Estimated by a model fitted to DFT

## SrTiO3 (space group I4/mcm), F_i [-1], tetragonal
estimated r2SCAN results
diffusion barrier: 0.97 eV

## ZrO2, Pt_i carrying total charge +2, tetragonal
ML-predicted HSE06 results
migration energy: 2.27 eV

## GeO2 (space group P42/mnm), interstitial Pt atom in charge state +4, rutile
estimated r2SCAN results
migration barrier: 1.66 eV

## GaN (space group P63mc), interstitial Ag diffusion, wurtzite, charge +1
estimated HSE06 results
migration barrier: 0.78 eV

## BeO (space group P63mc), O-site As with an adjacent O vacancy, q = +1, wurtzite
ML-predicted HSE06 results
activation energy for migration: 3.19 eV

## litharge-type SnO, S_int with charge -2
surrogate r2SCAN results
kinetic barrier to long-range diffusion: 0.45 eV

## CoSi2 (space group Fm-3m), W_Si–V_Si complex, fluorite-type
ML-estimated r2SCAN results
migration enthalpy: 2.35 eV

## hexagonal La2O3, I interstitial [-1]
ML-estimated r2SCAN results
rate-limiting migration barrier: 0.9 eV

## LaAlO3 (space group R-3c), mobile interstitial Be, q = +2, rhombohedral
ML-estimated r2SCAN results
migration barrier: 1.43 eV

## GaP (space group F-43m), As migration by the interstitial mechanism, zinc-blende, charge +3
ML-estimated r2SCAN results
energy barrier for diffusion (excluding formation): 1.54 eV

## SiO2 (space group P3221), nitrogen migration by the interstitial mechanism, α-quartz, charge +3
ML-estimated r2SCAN results
migration enthalpy: 1.36 eV

## YOF (space group R-3m), +2 state of S on interstitial sites, rhombohedral
surrogate HSE06 results
diffusion barrier: 1.54 eV

## In2O3, +2 state of mobile interstitial Hf, bixbyite
surrogate r2SCAN results
migration barrier: 1.94 eV

## 3C-SiC, mobile interstitial Hf carrying total charge 0
surrogate r2SCAN results
migration enthalpy: 1.73 eV

## zinc-blende ZnTe, Ge(i) in the +2 charge state
estimated r2SCAN results
rate-limiting migration barrier: 0.89 eV

## ZnO (space group P63mc), +3 state of Br in interstitial configuration, wurtzite
ML-predicted r2SCAN results
migration barrier: 0.96 eV

## CdTe (space group F-43m), Ge migration by the interstitial mechanism, zinc-blende, charge 0
ML-predicted HSE06 results
kinetic barrier to long-range diffusion: 0.63 eV

## MgO (space group Fm-3m), Ag_i(0), rock-salt
ML-predicted r2SCAN results
hopping barrier for long-range diffusion: 0.32 eV

## zinc-blende AlAs, Co_i(-1)
surrogate r2SCAN results
migration barrier: 0.66 eV

## Y2O3 (space group Ia-3), Ga_i in charge state -1, bixbyite
ML-HSE06 results
migration enthalpy: 1.01 eV

## ZrN (space group Fm-3m), platinum hopping via vacancies, rock-salt, on Zr's site, paired with a vacancy of Zr
ML-predicted r2SCAN results
hopping barrier for long-range diffusion: 3.57 eV

## Si (space group Fd-3m), +1 state of Re_Si + V_Si complex, diamond-cubic
estimated r2SCAN results
migration energy: 1.91 eV

## diamond, Be(C) diffusing via V(C) in the -2 charge state
ML-estimated r2SCAN results
migration barrier: 4.89 eV

## AlN (space group P63mc), Te on interstitial sites [+2], wurtzite
surrogate r2SCAN results
rate-limiting migration barrier: 1.59 eV

## ZrSiO4 (space group I41/amd), interstitial Zn diffusion, zircon-type, charge +2
ML-estimated r2SCAN results
migration barrier: 0.12 eV

## LiTaO3 (space group R3c), N migration by the vacancy mechanism, rhombohedral, on O's site, paired with a vacancy of O, charge -1
ML-predicted HSE06 results
migration barrier: 3.9 eV

## α-Al2O3, Mn atom at an interstitial site with charge +2
estimated HSE06 results
migration barrier: 3.49 eV

## Ru (space group P63/mmc), Y on Ru moving with a neighbouring V_Ru, hcp
ML-predicted r2SCAN results
activation energy for migration: 2.61 eV

## Sc2O3 (space group Ia-3), interstitial Be diffusion, bixbyite, charge +2
ML-r2SCAN results
rate-limiting migration barrier: 1.87 eV

## HfO2, P(i) in charge state -3, polar orthorhombic
ML-estimated HSE06 results
diffusion barrier: 1.23 eV

## Cu2O (space group Pn-3m), Co migration by the interstitial mechanism, cuprite, charge 0
ML-predicted HSE06 results
migration energy: 0.52 eV

## Ge (space group Fd-3m), Ga migration by the vacancy mechanism, diamond-cubic, on Ge's site, paired with a vacancy of Ge, charge +1
estimated HSE06 results
rate-limiting migration barrier: 1.34 eV